ML estimates for materials that may not exist (not simulated directly):

Within ML-r²SCAN0, Cs$_{2}$LiBa$_{2}$Mo$_{2}$O$_{12}$As [P-1] is found to have a low-frequency dielectric constant of 7.7.

RuAu$_{2}$O$_{5}$ [C2/m] was studied in ML-r²SCANh, where its low-frequency dielectric constant equals 7.9.

Within ML-PBE0, Hf$_{2}$Dy$_{2}$O$_{7}$ pyrochlore is found to have a low-frequency dielectric constant of 34.8.

Within ML-r²SCAN, Co$_{8}$CdMg$_{3}$O$_{16}$ [P42$_{1}$2] is found to have a low-frequency dielectric constant of 10.6.

MoNiO$_{3}$ [P-1] was studied in ML-HSE, where its low-frequency dielectric constant equals 15.9.

Co$_{7}$GaSc$_{4}$Lu$_{4}$O$_{24}$ [I4$_{1}$/a] was studied in ML-HSE, where its low-frequency dielectric constant equals 17.2.

Within ML-r²SCAN, BiOI [P4/nmm] is found to have a low-frequency dielectric constant of 41.1.

Within ML-r²SCAN, NbYO$_{3}$ [R3m] is found to have a low-frequency dielectric constant of 15.0.